Estimates for ideal, clean interfaces

Cu$_3$Au (111)/corundum-type In$_2$O$_3$ (0001) interface | ML-r2SCAN+rVV10 (remark: this method failed a lab check: a work of adhesion's change between two substrates) | W$_{sep}$ 2.22 J/m2
P63/m Nb3S4(10-10) on Pm-3n Mo3Ga(110) | ML-r2SCAN+rVV10 | W$_{sep}$ 2.66 J/m2
P-3m1 MgI2(01-11) on Pnma BaBr2(001) | ML-r2SCAN+rVV10 | W$_{sep}$ 0.29 J/m2
BiO$_2$ (100)/Cu$_2$ZnSnS$_4$ (100) stack | ML-r2SCAN+rVV10 | W$_{sep}$ 0.31 J/m2